Learned estimates of DFT results (not first-principles results):

formula; space group; case; functional; remark; (0/−1) acceptor level above the valence band [eV]
SSeSi; Cmmm; Al replacing Si (Al(Si)); ML-r2SCAN+rVV10 with HSE06 band edges; further charges may be stable; 0.95